{"formula": "CaSb4Zr3", "sg": "C2/m, No. 12", "xc": "ML-DFT-r2SCAN", "modulus of elasticity in shear [GPa]": 41.9}
{"formula": "BaO3Zr", "sg": "Pnma, No. 62", "case": "(100) facet", "xc": "ML-RPBE", "RPBE-calculated oxygen adsorption energy ΔE_O* [eV]": 1.88}
{"formula": "KBaPS4", "sg": "Pnma", "xc": "ML-r2SCAN+rVV10", "average electron effective mass [m_e]": 0.77}
{"formula": "amorphous Al54Sc31Y15 oxide", "xc": "ML-r2SCAN+rVV10", "remark": "a learned potential made the glass", "volumetric mass density [g/cm3]": 3.71}